Rough figures, taken from calculations and perturbed at random

approximate HSE gives the complex formed by a zinc vacancy and chlorine incorporated on the selenium sublattice (V_Zn–Cl_Se) in zincblende zinc monoselenide (remark: the host may rearrange around Cl_Se–v_Zn(+1)) a charge-state transition level (+/−) under the CBM of 1.66 eV.